This document contains no calculations or measurements, only machine-learned estimates of what each named method would give. Some random noise has been added.

The ML-HSE06 value of the pair binding energy (energy of the isolated neutral defects minus that of the neutral pair) for interstitial Cl and the O_i defect in adjacent positions in the bulk 2H-MoS2 lattice is about 0.6 eV.
For the total binding energy (energy released on assembling the neutral cluster from isolated neutral defects) of a vacant site bordered by one Sn and three Mg in substitutional positions in Ge (Fd-3m), ML-HSE06 yields 3.8 eV.
The short answer is that the ML-HSE06 binding energy (neutral pair relative to its separate neutral parts, positive if bound) for one Bi atom in place of a host Ge atom and an extra Hf atom between lattice sites on neighbouring sites in germanium is 0.2 eV.
For the Cu3Au(111)/tetragonal zirconia-type ZrO2(101) interface after the addition of 7.3 S atoms per square nanometre (remark: not checked against measurements), the impurity-modified work of separation expected from ML-r2SCAN is 0.2 J/m².
